NaLi3Np2Se6 (C2/m, no. 12) | ML-r2SCAN meta-GGA | hole mass: 4.9 m_e
glassy (SiO2)0.942(La2O3)0.042(Al2O3)0.016 | an ML model of a learned potential | density: 2.50 g/cm³
Pt3Si4 (R-3m, no. 166), (10-17) slab | ML-r2SCAN+rVV10 | surface energy: 1.32 J/m²
maleevite (BaSi2B2O8) | ML-r2SCAN meta-GGA (remark: without LO-TO splitting) | highest zone-center phonon: 1257 cm⁻¹
InNbO4(010)/hexagonal CdS(10-10) interface | ML-r2SCAN+rVV10 with HSE06 band edges | valence offset (film less substrate): -1.56 eV
CrTiRuO6 (Cmmm, no. 65) | ML-r2SCANh | estimated band gap: 0.82 eV
CdCO2 (Pmn2_1, no. 31), antisite Cd on the O sublattice | ML-HSE06 hybrid DFT (remark: further charges may be stable) | transition level above valence band (+1/0): 2.13 eV
interface of In0.25Ga0.75As0.125Sb0.875 with HgMgSe (50% Hg), strained to GaSb (001) | ML-HSE06+SOC (remark: this method failed a lab check) | hole barrier from the first layer into the second: 1.35 eV
Co alloyed with Pt (T = 800 K) | ML-r2SCAN meta-GGA | free energy of segregation to grain boundaries: -0.30 eV
interface of InGaAs (37.5% In) with In0.1875Al0.3125Ga0.5Sb, strained to CdS0.75Se0.25 (001) | ML-HSE06+SOC (remark: this method failed a lab check) | electron barrier from the first layer into the second: 0.91 eV
triple perovskite LiBa3Os2O9 | ML-r2SCAN meta-GGA | mean linear thermal expansion at 300 K: 15.1 ppm/K
RbEuAsS3 (P2_1/c, no. 14) | ML-HSE06 hybrid DFT | estimated band gap: 2.09 eV
Sc2MoO6 (P4_2/mnm, no. 136) | ML-r2SCAN meta-GGA (remark: without LO-TO splitting) | highest zone-center phonon: 830 cm⁻¹
amorphous As78Al22 oxide | an ML model of a learned potential | density: 3.32 g/cm³
GaAlAsP (R3m, no. 160), Mn replacing Al | an ML model of the study of a defect (r2SCAN, against HSE06's band edges) (remark: further charges may be stable) | defect's formation energy in mid-gap, under the growth that favours it: 0.58 eV
NaLiS (P-62m, no. 189), neutral vacant S site, sulfur chemical potential at its upper limit | ML-r2SCAN+rVV10 | formation energy: 5.15 eV
YGe3C2 (Fm-3m, no. 225) | ML-r2SCAN meta-GGA | estimated band gap: 0.00 eV
Zn4Se3S (I-42m, no. 121), (001) slab | ML-r2SCAN+rVV10 | ionization energy: 5.78 eV
BaAl2Ge (Amm2, no. 38) | ML-GGA-PBEsol | phonon-limited resistivity at 300 K: 49 μΩ cm
amorphous germanium-silicon-tellurium (16 at.% Ge, 49 at.% Si and 35 at.% Te) | ML-r2SCAN+rVV10 (remark: a learned potential made the glass) | density: 4.19 g/cm³
Cs2K4Ti6O15 (Cmcm, no. 63) | ML-r2SCAN+U | shear modulus: 28.2 GPa
Ni15Al4Ga (P4/mmm) | ML-r2SCAN meta-GGA | plasma frequency: 3.75 eV
YPd3 on 3C-SiC(001) | ML-r2SCAN meta-GGA | interface energy: 1.22 J/m²
CuSbSe2 (Pnma) | ML-r2SCAN meta-GGA | electron effective mass: 0.44 electron masses